Estimated by a model fitted to DFT

Calculations on nitrogen-site oxygen paired with a vanadium interstitial in alpha-GaN with estimated HSE06 yield a binding energy for (O_N–vanadiumᵢ) (q = +3) from O_N (q = +1) + vanadiumᵢ (q = +2) (> 0 is attractive) of -1.14 eV.

Calculations on Cd on Hf's site next to interstitial F in monoclinic HfO2 with ML-estimated HSE06 yield a binding energy when E_F lies at the host's own trapped hole's level of 0.42 eV.

With surrogate HSE06, we obtain for yttrium replacing a hafnium atom next to an oxygen interstitial in Hf0.5Zr0.5O2 in hafnia's polar orthorhombic form, with Hf and Zr in alternate (001) planes a binding energy of the +2 complex of 0.67 eV.

With ML-estimated HSE06, we obtain for Fe at an interstitial site and the Mg_Zr substitutional defect side by side in monoclinic ZrO2 a reaction energy gain for Mg_Zr(0) + Fe_i(+3) → Mg_Zr–Fe_i(+3) of 0.79 eV.

With ML-HSE06, we obtain for the Cu_Al-Mn_Al complex in theta-Al2O3 a binding energy, neutral complex from neutral partners of 1.14 eV.

With ML-estimated HSE06, we obtain for a single Ti atom replacing Al as a nearest neighbour of a single Sb atom replacing Al in w-AlN a binding energy of the complex formed via Sb_Al(0) + Ti_Al(0) → Sb_Al–Ti_Al(0) of 0.6 eV.